Formula; Symmetry; Method; RI
orthorhombic LaMgInSe3; Cmcm, #63; ML-r2SCAN and r2SCAN+rVV10; 2.59
cubic Ga2Co10SiBi2S17; F-43m, #216; ML-HSE06; 3.46
monoclinic Sr2HfZrO6; P2_1/c, #14; ML-r2SCAN, of the electrons alone, at long wavelengths; 2.04
GaRe3O12; R3; ML-r2SCANh, of the electrons alone, at long wavelengths; 1.71